Surrogate-model predictions

Calculations on interstitially diffusing Y in the +1 charge state in GaAs (zinc-blende) with surrogate r2SCAN yield a migration energy of 1.4 eV.
With ML-r2SCAN, we obtain for O_Si bound to a nearest-neighbour Si vacancy in CoSi2 (Fm-3m) (fluorite-type) a hopping barrier for long-range diffusion of 1.93 eV.